Estimates for ideal, clean interfaces

{"compound": "hexagonal Hf5Ge3(10-10) on top of tetragonal Mn2Au(001)", "method": "surrogate r²SCAN+rVV10", "interface separation energy [J m-2]": 3.49}
{"compound": "loellingite FeAs2(010) on top of wurtz-stannite Cu2ZnSiS4(110)", "method": "surrogate r²SCAN+rVV10", "interface separation energy [J m-2]": 0.65}
{"compound": "rhombohedral Ni3S2(01-12) on top of TiSi2(021) [Cmcm]", "method": "surrogate r²SCAN+rVV10", "interface separation energy [J m-2]": 2.67}
{"compound": "rock salt-type NaCl(110) with an Au(111) overlayer", "method": "surrogate r²SCAN+rVV10", "remark": "this method failed a lab check: a work of adhesion's change between two substrates", "work of interfacial separation per unit area [J m-2]": 0.46}
{"compound": "Ce(111) on Ta2B(101) (CuAl2 structure)", "method": "surrogate r²SCAN+rVV10", "remark": "this method has passed no lab check, and failed one on pairs that react", "work of interfacial separation per unit area [J m-2]": 3.58}
{"compound": "cubic AlAs(110) on top of tetragonal BaCu2O2(100)", "method": "surrogate r²SCAN+rVV10", "interface separation energy [J m-2]": 0.67}
{"compound": "hexagonal Nb4AlC3(0001) on top of perovskite NdScO3(100)", "method": "surrogate r²SCAN+rVV10", "remark": "this method failed a lab check: work of separation", "interface separation energy [J m-2]": 2.21}
{"compound": "Pb-terminated tetragonal perovskite-type PbTiO3(100) with a Cu3Au(111) overlayer", "method": "surrogate r²SCAN+rVV10", "remark": "this method failed a lab check: a work of adhesion's change between two substrates", "work of interfacial separation per unit area [J m-2]": 0.75}
{"compound": "Co-terminated FeSi-type CoSi(111) with an Ir(111) overlayer", "method": "surrogate r²SCAN+rVV10", "remark": "this method has passed no lab check, and failed one on pairs that react", "work of interfacial separation per unit area [J m-2]": 4.02}
{"compound": "α-Pa(101) on top of tetragonal SnO2(101)", "method": "surrogate r²SCAN+rVV10", "remark": "this method failed a lab check: work of separation", "interface separation energy [J m-2]": 6.79}
{"compound": "P4/mmm K2PdCl4(001) on F-43m BeS(100)", "method": "surrogate r²SCAN+rVV10", "interface separation energy [J m-2]": 0.54}
{"compound": "tetragonal WSi2(110) on top of fcc Pb(111)", "method": "surrogate r²SCAN+rVV10", "interface separation energy [J m-2]": 1.7}
{"compound": "hexagonal Ta4AlC3(0001) on top of rhombohedral KBrO3(11-20)", "method": "surrogate r²SCAN+rVV10", "remark": "this method failed a lab check: work of separation", "interface separation energy [J m-2]": 6.57}
{"compound": "fcc Rh(111) on top of orthorhombic Ni2Ge(100)", "method": "surrogate r²SCAN+rVV10", "interface separation energy [J m-2]": 3.63}
{"compound": "cation-ordered rock-salt Li3NbO4(110) on top of cubic NaBr(110)", "method": "surrogate r²SCAN+rVV10", "interface separation energy [J m-2]": 0.49}
{"compound": "C15 NdPt2(110) on top of cubic InAs(110)", "method": "surrogate r²SCAN+rVV10", "remark": "this method failed a lab check: work of separation", "interface separation energy [J m-2]": 1.78}
{"compound": "monoclinic HfTe3(001) on top of orthorhombic CrB(021)", "method": "surrogate r²SCAN+rVV10", "interface separation energy [J m-2]": 2.15}
{"compound": "Pnma Ir2Si(100) on Pnma ZrPtGe(100)", "method": "surrogate r²SCAN+rVV10", "interface separation energy [J m-2]": 5.88}
{"compound": "cubic LaS(100) on top of orthorhombic SrHfO3(010)", "method": "surrogate r²SCAN+rVV10", "remark": "this method failed a lab check: work of separation", "interface separation energy [J m-2]": 1.82}
{"compound": "Fm-3m NaI(100) on R-3m Bi2Te3(0001)", "method": "surrogate r²SCAN+rVV10", "interface separation energy [J m-2]": 0.19}
{"compound": "trigonal TiSe2(0001) on top of hexagonal BaAgSb(0001)", "method": "surrogate r²SCAN+rVV10", "remark": "this method failed a lab check: work of separation", "interface separation energy [J m-2]": 0.78}
{"compound": "tetragonal Zr2Si(101) on top of tetragonal Nb3B2(110)", "method": "surrogate r²SCAN+rVV10", "interface separation energy [J m-2]": 4.57}
{"compound": "Nb(110) on PdSi(011) (MnP structure)", "method": "surrogate r²SCAN+rVV10", "remark": "this method has passed no lab check, and failed one on pairs that react", "work of interfacial separation per unit area [J m-2]": 3.57}
{"compound": "Y-terminated aluminium diboride-type YB2(11−21) with a Ta(110) overlayer", "method": "surrogate r²SCAN+rVV10", "remark": "this method has passed no lab check, and failed one on pairs that react", "work of interfacial separation per unit area [J m-2]": 2.32}